Surrogate-model predictions

## P4/mmm MnPt(101) on I4/mmm NbGa3(101)
estimated r2SCAN+rVV10 results
work of separation: 3.3 J/m²

## platinum(111) on top of molybdenum monocarbide (10−11)
estimated r2SCAN+rVV10 results
remark: this method has passed no lab check, and failed one on pairs that react
work of separation: 4.3 J/m²

## I4/mcm Ta5Ge3(110)/Fm-3m lutetium monosulfide (100) junction
estimated r2SCAN+rVV10 results
work of separation: 2.1 J/m²

## P-31m CaSb2O6(10-12) on Cmc21 Bi2GeO5(100)
estimated r2SCAN+rVV10 results
work of separation: 1.3 J/m²

## Fddd silver sulfate (011)/F-43m cadmium sulfide (110) junction
estimated r2SCAN+rVV10 results
work of separation: 0.9 J/m²

## P-6m2 zirconium monotelluride (10-11)/Pm-3m ZrIr3(111) junction
estimated r2SCAN+rVV10 results
work of separation: 3.8 J/m²

## I41/amd BaCu2O2(001)/P4/nmm lanthanum oxybromide (001) junction
estimated r2SCAN+rVV10 results
work of separation: 0.5 J/m²

## P63/mmc Zr2InN(10-10) on P-3m1 PtSe2(0001)
estimated r2SCAN+rVV10 results
work of separation: 1.2 J/m²

## I-42d CuAlS2(101) on Ibam SiS2(010)
estimated r2SCAN+rVV10 results
work of separation: 0.3 J/m²

## Ibam Ti6Ge5(011) on I4/mcm Ta2B(101)
estimated r2SCAN+rVV10 results
work of separation: 4.2 J/m²

## cobalt(0001) on top of titanium monoboride (101)
estimated r2SCAN+rVV10 results
remark: this method has passed no lab check, and failed one on pairs that react
work of separation: 3.9 J/m²

## Fm-3m lithium sulfide (111)/P-31m cadmium metaarsenate (10-10) junction
estimated r2SCAN+rVV10 results
work of separation: 1 J/m²

## Im-3m molybdenum(100)/Fm-3m niobium carbide (100) junction
estimated r2SCAN+rVV10 results
work of separation: 5.6 J/m²

## Im-3m niobium(100)/P63/mmc chromium aluminum carbide (0001) junction
estimated r2SCAN+rVV10 results
work of separation: 4.5 J/m²

## Pnma LaScO3(100) on P21/c Ca3WO6(010)
estimated r2SCAN+rVV10 results
work of separation: 2.7 J/m²

## P-31m ditantalum nitride (0001)/Pa-3 palladium diantimonide (111) junction
estimated r2SCAN+rVV10 results
work of separation: 3.4 J/m²

## Pa-3 palladium diantimonide (100)/P63/mmc PtSb(10-11) junction
estimated r2SCAN+rVV10 results
work of separation: 1.6 J/m²

## I4/mmm dysprosium oxytelluride (101)/Pnma Cd2GeAs4(100) junction
estimated r2SCAN+rVV10 results
work of separation: 0.7 J/m²

## Pnma titanium monoboride (001)/R-3m cuprous chromite (1-102) junction
estimated r2SCAN+rVV10 results
remark: this method failed a lab check: work of separation
work of separation: 3.3 J/m²

## P63/mmc vanadium phosphide (10-10)/I4/mcm Ta2Ni(101) junction
estimated r2SCAN+rVV10 results
work of separation: 4.2 J/m²

## P63/mmc Nb2GaC(0001) on Fm-3m CdF2(110)
estimated r2SCAN+rVV10 results
remark: this method failed a lab check: work of separation
work of separation: 2.8 J/m²

## Pm-3m VTc(110)/R-3m RbHoSe2(10-14) junction
estimated r2SCAN+rVV10 results
remark: this method failed a lab check: work of separation
work of separation: 1.5 J/m²

## P4/mbm V3B2(110)/P-3m1 Sm2O2Se(01-11) junction
estimated r2SCAN+rVV10 results
remark: this method failed a lab check: work of separation
work of separation: 2.7 J/m²

## Fm-3m silver(111)/Pm-3m ZrIr3(111) junction
estimated r2SCAN+rVV10 results
work of separation: 3.2 J/m²